At the ML-r2SCAN+rVV10 level, LaSe(100) [Fm3̄m]/Co₂Al₉(001) [P2₁/c] (remark: this method failed a lab check) shows an interface separation energy of 1.64 J m-2. According to ML-DFT (r2SCAN), Ba2 Sn4 Y3 (P2₁/c) has a B_0 of 45.7 GPa. According to ML-DFT (r2SCAN), Ga4 H5 Os2 Sc1 Si2 (P2/m) has a shear elastic modulus of 60 GPa. At the ML-DFT (r2SCAN) level, a-Ge₀.₈₉Ta₀.₁₁O₂.₀₆ (remark: a learned potential made the glass) shows an estimated electronic band gap taking tail states into account of 3.87 eV. At the ML-r2SCAN+rVV10 level, a neutral oxygen-site vacancy in O4 Ru1 Ta1 (I4₁md) (O-rich) shows a formation energy E_f of 4.76 eV. According to ML-r2SCAN+rVV10 with HSE06 band edges, a NbC(100) [Fm3̄m]/KTbS₂(101̄4) [R3̄m] Schottky contact (remark: this method failed a lab check; 4f levels left out) has a Schottky barrier Φ_n of 0.92 eV. According to ML-DFT (r2SCAN), the Ga4 Ho2 Ni5(110) surface (C2/m) has a WF of 3.79 eV. At the ML-r2SCAN+rVV10 level, Sb3 Te5 (P6₃/mcm) (remark: without LO-TO splitting) shows a maximum zone-center phonon frequency (no LO-TO splitting) of 170 cm^-1. According to ML-r2SCAN+rVV10, Ag(100) [Fm3̄m]/CuInSe₂(101) [I4̄2d], lattice match 2 (remark: this method failed a lab check) has an interface separation energy of 1.05 J m-2. At the ML-r2SCAN+rVV10 level, PdCoO₂(011̄2) [R3̄m]/Mn₂Au(103) [I4/mmm] (remark: this method failed a lab check) shows an interface separation energy of 2.54 J m-2. At the ML-DFT (r2SCAN) level, As1 Nb1 Se1 (Immm) shows a room-temperature resistivity of 73 uOhm cm. At the ML-r2SCAN+U level, Ba3 Na1 O6 Pt1 (C2/c) shows a m_e* of 11.0 m₀.